{"compound": "CaInNbO5", "space_group": "C2/c", "method": "ML-r²SCAN", "mh* [m₀]": 3.2}
{"compound": "KRbAl2Cl8", "space_group": "R-3", "method": "ML-r²SCAN+rVV10", "mh* [m₀]": 10}
{"compound": "Na4YTaTeS5", "space_group": "P2_1", "method": "ML-r²SCAN", "mh* [m₀]": 1.5}
{"compound": "RbKTeSe4", "space_group": "Cm", "method": "ML-r²SCAN+rVV10", "mh* [m₀]": 0.7}
{"compound": "Fe3Cu6As3WO13F7", "space_group": "I4_1md", "method": "ML-r²SCAN+U", "mh* [m₀]": 16}
{"compound": "Li3TaO7", "space_group": "Cmcm", "method": "ML-r²SCAN", "mh* [m₀]": 2.7}
{"compound": "Cs2ThBr4Cl2", "space_group": "C2/m", "method": "ML-r²SCAN+rVV10", "mh* [m₀]": 2.2}
{"compound": "Sb2N6H10S", "space_group": "P2_1/c", "method": "ML-r²SCAN+rVV10", "mh* [m₀]": 4}
{"compound": "GaFeSi8P8", "space_group": "Imm2", "method": "ML-r²SCAN+rVV10", "mh* [m₀]": 2.3}
{"compound": "Lu3ONTe2", "space_group": "Cm", "method": "ML-r²SCAN", "mh* [m₀]": 0.5}
{"compound": "Li5SbClBr", "space_group": "Pnma", "method": "ML-r²SCAN", "mh* [m₀]": 0.7}
{"compound": "ScMoSbO6", "space_group": "Pna2_1", "method": "ML-r²SCAN+rVV10", "mh* [m₀]": 4}
{"compound": "LiCrBrO6", "space_group": "P-31c", "method": "ML-r²SCAN", "mh* [m₀]": 6}
{"compound": "ZnCr2O7", "space_group": "Pm", "method": "ML-r²SCAN", "mh* [m₀]": 6}
{"compound": "ThGeO4", "space_group": "P2_1/c", "method": "ML-r²SCAN", "mh* [m₀]": 3.0}
{"compound": "Na4IrNbO6", "space_group": "C2", "method": "ML-r²SCAN", "mh* [m₀]": 8}